Estimates, from a fitted model

% LuCrGe3: ML-estimated Debye temperature = 308 kelvin